Surrogate-model predictions

[surrogate r2SCAN+rVV10] Cmcm NiB(010) on Fm-3m Al(110): work of separation = 2.64 J/m²
[surrogate r2SCAN+rVV10] rhombohedral B13C2(01-12)/hexagonal PdTe(10-10) stack: work of separation = 1.96 J/m²
[surrogate r2SCAN+rVV10] Pm-3n Cr3Si(100) on Fm-3m CoSi2(111): work of separation = 4.06 J/m²
[surrogate r2SCAN+rVV10] tetragonal MnIr(101)/tetragonal ZnCN2(100) stack (remark: this method failed a lab check: work of separation): work of separation = 1.28 J/m²